Estimates for ideal, clean interfaces

formula & method & remark & work of separation [J/m²] \\
\hline
cubic ZrC(100) on top of hexagonal VP(10-10) & ML-estimated r²SCAN+rVV10 & - & 1.91 \\
Ga(010)/In2O3(0001) (corundum type) interface & ML-estimated r²SCAN+rVV10 & this method failed a lab check: a work of adhesion's change between two substrates & 1.73 \\
Pbcn Mo2C(010) on Pm-3m NiAl(110) & ML-estimated r²SCAN+rVV10 & - & 3.81 \\
tetragonal TaTe4(100) on top of monoclinic Cu2GeSe3(010) & ML-estimated r²SCAN+rVV10 & this method failed a lab check: work of separation & 0.34 \\
P6222 TaGe2(10-11) on P-6m2 ZrTe(10-10) & ML-estimated r²SCAN+rVV10 & - & 0.96 \\
hexagonal NbN(10-12) on top of cubic SnTe(110) & ML-estimated r²SCAN+rVV10 & this method failed a lab check: work of separation & 2.16 \\
face-centered cubic Pd(110) on top of trigonal La2O2Se(0001) & ML-estimated r²SCAN+rVV10 & this method failed a lab check: work of separation & 1.51 \\
tetragonal Cr5B3(001) on top of orthorhombic LaGaO3(100) & ML-estimated r²SCAN+rVV10 & this method failed a lab check: work of separation & 2.75 \\